Neural-network predictions for known or invented materials (not calculations).

ML-HSE06 gives Ag2PbIrBr8 (P2/m) an estimated band gap of 0.00 eV.

ML-r2SCAN gives amorphous Ta50Si36Nb14 oxynitride with 35% N (remark: a learned potential made the glass) an estimated gap with tail states of 2.26 eV.

ML-r2SCAN predicts that tetragonal B<sub>2</sub>O (211) (I4<sub>1</sub>/amd) has a surface energy per unit area of 1.74 J m⁻².

an ML model of a dielectric-dependent hybrid + SOC predicts that the Ca<sub>x</sub>Pb<sub>1−x</sub>HfO<sub>3</sub> (x = 0.5)/KTaO<sub>3</sub> heterojunction (substrate: SrTiO<sub>3</sub>(001)) (remark: this method failed a lab check) has a conduction band discontinuity ΔE<sub>c</sub> (positive if higher in the second layer) of -1.77 eV.

ML-r2SCAN predicts that orthorhombic Pd<sub>2</sub>ZrO<sub>6</sub> (Pnnm) has a formation enthalpy of -1.51 eV/atom.

ML-r2SCAN on a learned potential's paths predicts that Se vacancy (V<sub>Se</sub>) diffusion in triclinic SrAl<sub>2</sub>(SeO<sub>3</sub>)<sub>4</sub> (P-1) (ion charge: 2, path: the easiest) has a diffusion energy barrier of 1.55 eV.

an ML model of the study of adsorption in HSE06 (starting from r2SCAN+rVV10's structures) gives monoclinic SrAu<sub>2</sub>Al<sub>3</sub> (11-3) (C2/m) an E<sub>ad</sub> of H using HSE06 of -0.40 eV.

ML-r2SCAN+rVV10 predicts that Li3TlTiS4 (P-43m) has a static relative permittivity of 9.6.

ML-HSE06 predicts that an Al<sub>Ge</sub> center in tetragonal Cu<sub>2</sub>ZnGeSe<sub>4</sub> (I-42m) (remark: further charges may be stable) has a (+/0) level relative to the valence band maximum of 0.01 eV.

ML-r2SCAN predicts that a neutral V<sub>Cu</sub> center in orthorhombic Cu<sub>2</sub>Cr<sub>3</sub>HfS<sub>8</sub> (Pmna) (Cu-rich conditions) has an energy of formation of 1.48 eV.

ML-r2SCAN+rVV10 with HSE06 band edges gives Ca<sub>2</sub>N/ML ZrS<sub>3</sub> (remark: this method failed a lab check) an n-type SBH of 0.19 eV.

ML-r2SCAN+rVV10 with HSE06 band edges gives layered LiNbO<sub>2</sub>(0001) on tetragonal BaTiO<sub>3</sub>(100) a valence band discontinuity ΔE<sub>v</sub> (positive if higher in the film) of 2.99 eV.

ML-r2SCAN predicts that a neutral V<sub>Ge</sub> center in trigonal Y<sub>2</sub>InGePt (P-3m1) (Ge-rich conditions) has an energy of formation of 2.25 eV.

ML-HSEsol predicts that Mg6SnC6 (Fm-3m) has a static relative permittivity of 19.2.

ML-r2SCAN+rVV10 predicts that monolayer ZrS3 on Al(100) has a W<sub>ad</sub> (unrelaxed) of 0.70 J m⁻².

ML-r2SCAN gives hexagonal LaYSi (P-62m) a formation enthalpy of -0.64 eV/atom.